Estimates, from a fitted model

# ML-estimated band gap [eV]; ML-estimated bulk modulus [GPa]; ML-estimated volume per atom [Å³]; ML-estimated thermal conductivity [W/(m K)]
PrNaS2 | 3.33 44 24.4 2.5
RuO1.8S0.1 | 0.86 250 10.40 8
Li0.41Na0.59AsSe2 | 1.62 23 24.3 0.9
PbSn0.9Cd0.1Cl4 | 3.72 29 26.6 0.47
Y0.99Na0.01FeO3 | 2.14 180 11.27 5.4
SnLiAs | 0.55 37 22.4 2.7
Zn4P2O3 (Pa-3) | 2.21 100 14.12 3.2
Ba2SeI2O11 | 4.01 44 16.47 1.2